Surrogate-model predictions

| formula | functional | W_sep [J/m²] |
|---|---|---|
| tetragonal BaSe₃(100)/cubic GaSb(110) interface | ML-estimated r2SCAN+rVV10 | 0.51 |